# Learned estimates of DFT results for materials that may not exist

We ran ML-r2SCAN on AgInRh4O8 [F-43m] and found that its mean sound velocity v_m is 2.63 km s⁻¹.

When Ca6Ni4Te5Se5 [R-3, rhombohedral] is calculated with ML-r2SCAN+rVV10, the mean sound velocity v_m is 2.49 km s⁻¹.

We ran ML-r2SCAN on Zr2ScTiSn3Rh [I-4m2, tetragonal] and found that its mean sound velocity v_m is 3.03 km s⁻¹.

When Sn6Te3Ir2Se6 [R3m] is calculated with ML-r2SCAN+rVV10, the mean sound velocity v_m is 1.97 km s⁻¹.

We ran ML-r2SCAN on BeSc2S3 [P-3m1, trigonal] and found that its mean sound velocity v_m is 4.57 km s⁻¹.

When CoVO4 [Cmcm, orthorhombic] is calculated with ML-r2SCAN, the mean sound velocity v_m is 4.61 km s⁻¹.

We ran ML-r2SCAN on HoFeP [P63/mmc, hexagonal] and found that its mean sound velocity v_m is 3.11 km s⁻¹.

When CaMg10Pd2 [Fmmm, orthorhombic] is calculated with ML-r2SCAN, the mean sound velocity v_m is 2.99 km s⁻¹.

When Y2SbTe4 [R-3m, rhombohedral] is calculated with ML-r2SCAN+rVV10, the mean sound velocity v_m is 1.72 km s⁻¹.

When ScMn2Zn6 [P6/mmm, hexagonal] is calculated with ML-r2SCAN, the mean sound velocity v_m is 3.19 km s⁻¹.

We ran ML-r2SCAN on Ba3Pd4Ga4 [Immm, orthorhombic] and found that its mean sound velocity v_m is 1.75 km s⁻¹.

When Cu3Si2Ag2Rh [P2/m] is calculated with ML-r2SCAN, the mean sound velocity v_m is 2.47 km s⁻¹.

When SrMg4B4 [P42/n, tetragonal] is calculated with ML-r2SCAN, the mean sound velocity v_m is 4.83 km s⁻¹.

When La3ZrNi4 [P4/mmm, tetragonal] is calculated with ML-r2SCAN, the mean sound velocity v_m is 1.91 km s⁻¹.

We ran ML-r2SCAN on RbAu [Fm-3m] and found that its mean sound velocity v_m is 1.179 km s⁻¹.

We ran ML-r2SCAN on Sb2SeS2 [Pnma, orthorhombic] and found that its mean sound velocity v_m is 1.81 km s⁻¹.